Surrogate-model predictions

Q: What does estimated r2SCAN+rVV10 give for the Cu(110)/Pd₂Si(112̄1) interface?
A: The work of separation is 2.93 J/m².